Approximate values from a learned model for materials that may not exist (not calculations):

an ML model of a learned potential run on Si0.49Al0.41Ta0.06Ti0.04O1.153N0.448 glass finished: mass density = 3.15 g cm⁻³
an ML model of a learned potential run on Si0.8Al0.16Sc0.04O1.655N0.164 glass finished: mass density = 2.40 g cm⁻³
an ML model of a learned potential run on Si0.83Ti0.17O1.53N0.313 glass finished: mass density = 2.52 g cm⁻³
an ML model of a learned potential run on amorphous Sb15Ge9Si7Se69 finished: mass density = 4.29 g cm⁻³
an ML model of a learned potential run on amorphous As13Sn13Te67S7 finished: mass density = 5.62 g cm⁻³
an ML model of a learned potential run on 61.3Al2O3–25.8SiO2–12.9TiO2 glass (mol%) finished: mass density = 2.87 g cm⁻³
an ML model of a learned potential run on 49.3Al2O3–38.8SiO2–11.9TiO2 glass (mol%) finished: mass density = 2.75 g cm⁻³
an ML model of a learned potential run on 62Ga2O3–38Sc2O3 glass (mol%) finished: mass density = 4.16 g cm⁻³
an ML model of a learned potential run on Ge10As9S54Se27 glass finished: mass density = 2.93 g cm⁻³
an ML model of a learned potential run on 56Al2O3–44Ga2O3 glass (mol%) finished: mass density = 3.58 g cm⁻³
an ML model of a learned potential run on amorphous Si29Ge16Sb11S44 finished: mass density = 2.75 g cm⁻³
an ML model of a learned potential run on 88.3MgO–11.7Y2O3 glass (mol%) finished: mass density = 3.58 g cm⁻³